Estimated by a model fitted to DFT

Compound; Space group; System; Method; Binding energy (positive if they attract) (Nb_Hf(-1) + Ta_Hf(+1) → Nb_Hf–Ta_Hf(0)) [eV]
monoclinic hafnium(IV) oxide; P2_1/c, No. 14; tantalum incorporated on the hafnium sublattice next to niobium incorporated on the hafnium sublattice (TaHf–NbHf); ML-estimated HSE06; 0.33